Calculated results with some random noise added

compound & space group & case & functional & remark & result \\
\hline
wurtzite BeO & P6$_3$mc, no. 186 & V$_{\mathrm{O}}$-mediated F$_{\mathrm{O}}$ diffusion, singly positive & approximate r²SCAN & At the highest saddle the closed shell isn't the lowest electronic state & ΔE$_m$ for migration in the (0 0 1) plane 4.89 eV \\
MgO & Fm-3m & N migration by the interstitial mechanism, rock-salt, charge +1, unpaired electrons: 2 & approximate HSE & - & E$_{mig}$ for 3D diffusion 2.64 eV \\
Ga2O3 & C2/m & C migration by the vacancy mechanism, β-phase, on O's site, paired with a vacancy of O, charge 0 & approximate r²SCAN & - & migration energy along [0 1 0] 2.66 eV \\
Y2O3 & Ia-3 & Mg migration by the interstitial mechanism, bixbyite, charge +2 & approximate r²SCAN & - & E$_{mig}$ for 3D diffusion 0.62 eV \\
SiC & P63mc & Hf migration by the interstitial mechanism, 4H, charge 0 & approximate r²SCAN & The lowest form's or the saddle's largest moves, in the smaller cell and then in HSE06, add up to over 0.8 Å, so HSE06's value is less sure & ΔE$_m$ for migration in the (0 0 1) plane 1.69 eV \\
zircon-type ZrSiO$_4$ & I4$_1$/amd, no. 141 & V$_{\mathrm{O}}$-mediated S$_{\mathrm{O}}$ diffusion, net charge 0 & approximate r²SCAN & At the highest saddle the closed shell isn't the lowest electronic state & E$_{mig}$ for 3D diffusion 4.22 eV \\
W & - & V$_{\mathrm{W}}$-mediated Ge$_{\mathrm{W}}$ diffusion & approximate r²SCAN & - & E$_{mig}$ for 3D diffusion 2.38 eV \\
GeO2 & P42/mnm & W migration by the interstitial mechanism, rutile, charge +3, unpaired electrons: 1 & approximate HSE & - & migration energy along [0 0 1] 2.47 eV \\
cuprite Cu$_2$O & Pn$\bar{3}$m, no. 224 & diffusion of interstitial Mo, doubly positive & approximate r²SCAN & The search reached its limit of time before it had tried every likely hop, so a lower path is likelier than usual & E$_{mig}$ for 3D diffusion 1.75 eV \\
anatase TiO$_2$ & I4$_1$/amd, no. 141 & diffusion of interstitial Ru, net charge +4, unpaired electrons: 2 & approximate r²SCAN & - & E$_{mig}$ for 3D diffusion 1.28 eV \\
LaAlO3 & R-3c & Zr migration by the interstitial mechanism, rhombohedral, charge +4 & approximate r²SCAN & In r2SCAN a form with the displaced host atom further from the guest, or the host further rearranged, lies up to 0.5 eV below the lowest compact form & E$_{mig}$ for 3D diffusion 2.9 eV \\
Rh & - & diffusion of interstitial B & approximate r²SCAN & - & E$_{mig}$ for 3D diffusion 2.32 eV \\
Ag & - & V$_{\mathrm{Ag}}$-mediated Ga$_{\mathrm{Ag}}$ diffusion & approximate r²SCAN & - & E$_{mig}$ for 3D diffusion 0.31 eV \\
Si2N2O & Cmc21 & B migration by the interstitial mechanism, orthorhombic, charge -1 & approximate HSE & - & ΔE$_m$ for migration in the (0 0 1) plane 3.22 eV \\
ZnS & F-43m & Ge migration by the interstitial mechanism, zinc-blende, charge 0 & approximate HSE & - & E$_{mig}$ for 3D diffusion 0.31 eV \\
diamond-cubic C & Fd$\bar{3}$m, no. 227 & diffusion of interstitial B, singly negative, unpaired electrons: 2 & approximate r²SCAN & - & E$_{mig}$ for 3D diffusion 3.85 eV \\
polar orthorhombic HfO$_2$ & Pca2$_1$, no. 29 & diffusion of interstitial Sn, net charge 0 & approximate HSE & - & migration energy along [1 0 0] 1.15 eV \\
rhombohedral YOF & R$\bar{3}$m, no. 166 & diffusion of interstitial Sb, singly negative & approximate r²SCAN & In r2SCAN the search met a form with two or more host atoms on other elements' sites, 1.8 eV under the path's top & ΔE$_m$ for migration in the (0 0 1) plane 1.65 eV \\
Si & Fd-3m & Sb migration by the vacancy mechanism, diamond-cubic, on Si's site, paired with a vacancy of Si, charge -1 & approximate r²SCAN & - & E$_{mig}$ for 3D diffusion 1.13 eV \\
ordered zinc-blende In$_{0.5}$Ga$_{0.5}$As & P$\bar{4}$m2, no. 115 & diffusion of interstitial Si, doubly positive & approximate HSE & - & ΔE$_m$ for migration in the (0 0 1) plane 1.21 eV \\
θ-Al$_2$O$_3$ & C2/m, no. 12 & diffusion of interstitial Zn, doubly positive & approximate r²SCAN & - & migration energy along [0 1 0] 0.7 eV \\
fluorite-type CaF$_2$ & Fm$\bar{3}$m, no. 225 & diffusion of interstitial O, doubly negative & approximate HSE & In r2SCAN a form with the displaced host atom further from the guest, or the host further rearranged, lies up to 0.1 eV below the lowest compact form & E$_{mig}$ for 3D diffusion 1.43 eV \\
rhombohedral LiTaO$_3$ & R3c, no. 161 & diffusion of interstitial Al, triply positive & approximate r²SCAN & - & ΔE$_m$ for migration in the (0 0 1) plane 2.82 eV \\
CdTe & - & diffusion of interstitial Ge, doubly positive & approximate r²SCAN & - & E$_{mig}$ for 3D diffusion 1.35 eV \\